These calculated values have been blurred a little, so none is exact

- anatase TiO2, interstitial La (La_i) diffusion, +3 charge state: approximate HSE06 hybrid DFT migration energy for two-dimensional diffusion in the (0 0 1) plane 1.77 eV
- ordered ferroelectric Hf0.5Zr0.5O2, interstitial Zn (Zn_i) diffusion, neutral: approximate r2SCAN meta-GGA E_mig along [1 0 0] 1.42 eV
- bulk 2H-WS2, interstitial H (H_i) diffusion, -1 charge state: approximate r2SCAN meta-GGA (remark: r2SCAN's barrier changed by -0.10 eV from the smaller supercell to the larger, so it may not be converged in the cell's size) migration energy for two-dimensional diffusion in the (0 0 1) plane 0.06 eV
- Sc2O3 in Ia-3, Pt migration by the interstitial mechanism, bixbyite, charge +2: approximate r2SCAN meta-GGA migration barrier in all three dimensions 1.37 eV
- Ge in Fd-3m, Te migration by the vacancy mechanism, diamond-cubic, on Ge's site, paired with a vacancy of Ge, charge -2: approximate r2SCAN meta-GGA migration barrier in all three dimensions 1.39 eV
- bixbyite Y2O3, migration of the Ge_Y–Vac_Y pair, -2 charge state: approximate r2SCAN meta-GGA migration barrier in all three dimensions 2.25 eV
- CdTe in F-43m, Ag migration by the interstitial mechanism, zinc-blende, charge +1: approximate r2SCAN meta-GGA migration barrier in all three dimensions 0.36 eV
- α-quartz SiO2, interstitial Pd (Pd_i) diffusion, +1 charge state, unpaired electrons: 1: approximate HSE06 hybrid DFT E_mig along [0 0 1] 0.78 eV